ML-r²SCAN with HSE06 band edges predicts that interstitial H in Ga5P3Se3 in Pmm2 (in the growth that favours it most) (remark: further charges may be stable) has an E_form (E_F at midgap) of 1.19 eV.

ML-r²SCAN predicts that a dilute Sb dopant in Mo has a solution energy E_sol (elemental solute reference) of 0.73 eV.